film of CuPd(110) on Mg2SiO4(100) (olivine type); ML-r2SCAN+rVV10 (remark: this method failed a lab check); work of interfacial separation per unit area: 1.05 J/m^2
Al6Zn3Ga2Co7 (001) in I4; ML-r2SCAN; WF: 4.06 eV